Estimates for ideal, clean interfaces

With estimated r2SCAN+rVV10, we obtain for a Zr$_{3}$O(10$\bar{1}$1)/HfSi(001) stack a work of separation of 2.96 J m⁻². With estimated r2SCAN+rVV10, we obtain for a CuAl(11$\bar{2}$)/Pt$_{2}$Ge$_{3}$(100) stack a work of separation of 3.12 J m⁻². With estimated r2SCAN+rVV10, we obtain for a Fe$_{3}$Al$_{2}$Si$_{4}$(001)/NbGa$_{3}$(101) stack a work of separation of 3.21 J m⁻². With estimated r2SCAN+rVV10, we obtain for Ce(111) on Zr-ended ZrB2(0001) (aluminium diboride structure) (remark: this method has passed no lab check, and failed one on pairs that react) a work of separation of 2.96 J m⁻². With estimated r2SCAN+rVV10, we obtain for an Ir(001) coating on GaPO$_{4}$(01$\bar{1}$2) (remark: this method failed a lab check: a work of adhesion's change between two substrates) a work of separation of 1.14 J m⁻². Calculations on a PrHg(110)/ZrRh$_{3}$(110) stack with estimated r2SCAN+rVV10 yield a work of separation of 3.78 J m⁻². With estimated r2SCAN+rVV10, we obtain for a NbAs(001)/PtS(101) stack (remark: this method failed a lab check: work of separation) a work of separation of 3.48 J m⁻². With estimated r2SCAN+rVV10, we obtain for a LuS(100)/ZnGa$_{2}$O$_{4}$(100) stack (remark: this method failed a lab check: work of separation) a work of separation of 2.78 J m⁻².